Neural-network predictions.

With ML-r2SCAN+rVV10, we obtain for trigonal NaRb$_{3}$Be$_{2}$Cl$_{8}$ [P$\bar{3}$m1, No. 164] an estimated least direct gap with spin-orbit coupling of 6.0 eV. Calculations on orthorhombic Mg$_{2}$SrWN$_{4}$ [Pmn2$_{1}$, No. 31] with ML-r2SCAN meta-GGA yield an estimated least direct gap with spin-orbit coupling of 3.5 eV.